Approximate values from a learned model for materials that may not exist.

SrCaMg2Ni14Ge4 in P-1 by ML-r2SCAN => C12 89 GPa
Sr9Ca6Ce3Th6N22 in C2/m by ML-r2SCAN => polaron binding energy for holes 127 meV
Ba-Eu-Al compound Ba2EuAl3 in R-3m by ML-r2SCAN => imaginary part of the interband dielectric function at 1 eV 30.2
NH4Cr(HPO3)2(10-10) surface in P63mc by ML-r2SCAN+rVV10 => energy of occupied surface states above the valence band maximum 0.409 eV
rubidium magnesium triiodide in R-3 by ML-r2SCAN+rVV10 => crystal binding energy relative to isolated atoms 2.77 eV/atom
InP0.5Sb0.5/InAs on GaSb(001) by ML-HSE06 + SOC => estimated band gap E_g of InP0.5Sb0.5 0.487 eV
Mg4Se3S in Pm by ML-r2SCAN => strongest IR peak position 294 cm⁻¹
Hf2Zr2Te3PdAu2 in I4mm by ML-r2SCAN => imaginary part of the interband dielectric function at 1 eV 21.6